- SrHfO3/KNb0.25Sb0.75O3 on KNb0.25Sb0.75O3(001): an ML model of a dielectric-dependent hybrid + spin-orbit coupling (remark: this method failed a lab check) conduction-band edge of the second layer above that of the first layer -3.36 eV
- Al–Zr–Hf–Y–O–N glass (22.5 at.% Al, 11.3 at.% Zr, 3.2 at.% Hf, 3.2 at.% Y, 44.2 at.% O and 15.5 at.% N): ML-DFT (r2SCAN) (remark: a learned potential made the glass) static dielectric constant ε0 15.8
- In0.375Ga0.625As0.375Sb0.625/AlAs0.3125Sb0.6875 on InAs(001): ML-HSE06 + spin-orbit coupling (remark: this method failed a lab check) valence-band edge of the first layer above that of the second layer 0.41 eV
- Ge1 O2 (#60), nitrogen on the oxygen site: ML-hybrid DFT (HSE06) (remark: further charges may be stable) (0/−) thermodynamic transition level above the valence band edge 2.83 eV
- As1 Se5 Tb5(131) slab (#12): ML-DFT (r2SCAN) work function Φ 3.11 eV
- GaBP2 (R3m), P on Ga's site: ML-hybrid DFT (HSE06) (remark: further charges may be stable) (+/0) thermodynamic transition level above the valence band edge 1.06 eV
- β-AlIn0.25Ga0.75O3/β-Al0.5In0.25Ga1.25O3 interface, strained to β-In0.5Ga1.5O3 (010): an ML model of a dielectric-dependent hybrid + spin-orbit coupling (remark: this method failed a lab check) conduction-band edge of the second layer above that of the first layer -0.35 eV
- Ni1 O1 Ta6 (#123): ML-DFT (r2SCAN) bulk modulus K 222 GPa